ML-DFT-r2SCAN gives Sc₄As₂O₉ [Pbam] a direction-averaged phonon thermal conductivity of the isotopically pure crystal at 300 K from the Boltzmann transport equation with r2SCAN of 6 W/(m·K).

ML-DFT-r2SCAN predicts that the GaPrO₃ (10-1) surface [C2/m] (from the bulk band edges) (remark: 4f levels left out) has an ionisation energy of 6.4 eV.

ML-HSE06+SOC gives In0.625Al0.375P/AlAs0.6875P0.3125 on Zn0.03Cd0.97S(001) (remark: this method failed a lab check) an Ev(In₀.₆₂₅Al₀.₃₇₅P) - Ev(AlAs₀.₆₈₇₅P₀.₃₁₂₅) of -0.1 eV.

ML-HSE06+SOC gives a Cd₀.₆₂₅Zn₀.₃₇₅Se/Ga₀.₁₂₅In₀.₈₇₅P heterostructure grown on GaAs₀.₀₆₂₅Sb₀.₉₃₇₅(001) (remark: this method failed a lab check) an Ec(In₀.₈₇₅Ga₀.₁₂₅P) - Ec(Zn₀.₃₇₅Cd₀.₆₂₅Se) of 0.0 eV.

ML-r2SCAN+rVV10 gives the BaZnBiAs (105) surface [I4/mmm] a surface energy γ of 0.6 J m⁻².

ML-DFT-r2SCAN predicts that Sr₂YWO₆ [P2₁/c] has a K0 of 149 GPa.

ML-HSEsol gives Ta₂WSi₂N₆ [Cmcm] an estimated energy band gap of 0.6 eV.

ML-r2SCAN+rVV10 gives PbO(100) [Pbcm] with a Sr₂TiO₄(001) [I4/mmm] overlayer (remark: this method failed a lab check) a work of separation W_sep of 0.4 J m⁻².

ML-HSE06+SOC gives a GaAs/Al₀.₃₇₅Ga₀.₆₂₅As₀.₃₇₅P₀.₆₂₅ heterostructure grown on GaAs(001) (remark: this method failed a lab check) an Ec(Al₀.₃₇₅Ga₀.₆₂₅As₀.₃₇₅P₀.₆₂₅) - Ec(GaAs) of 0.1 eV.

ML-r2SCAN+rVV10 with HSE06 band edges gives Pb(001) on ZnWO4(010) (wolframite structure) a φBn of 0.5 eV.

ML-r2SCAN+rVV10 predicts that a neutral Se monovacancy in SrAuGaSe₃ [C2/m] (Se-rich regime) has a formation energy of 1.7 eV.

ML-r2SCAN+rVV10 with HSE06 band edges gives P4/nmm ZrSiSe(001) on Pmc21 AlInN2(010) [wurtzite (10-10)] (remark: this method failed a lab check) a φBn of 1.1 eV.